Li4 Mg1 N2 [R-3m, No. 166]
functional: ML-r2SCAN + SOC
spin-orbit-induced spin splitting in the conduction band: 0.0 meV